These calculated values have been blurred a little, so none is exact

approximate HSE06 gives Ti on Hf's site next to Y on Hf's site in HfO2 (Pca21) a ε(0/-1) above the valence band maximum of 0.97 eV.

approximate HSE06 gives the nearest-neighbour pair of Hf substituting for Al and Hf at a site normally held by Al in α-Al2O3 an association energy for Hf_Al(-1) + Hf_Al(0) → Hf_Al–Hf_Al(-1) of 1.8 eV.

approximate HSE06 predicts that interstitial Li atoms in the +1 charge state in SiO2 (α-quartz) has a migration energy (along [0 0 1]) of 0.63 eV.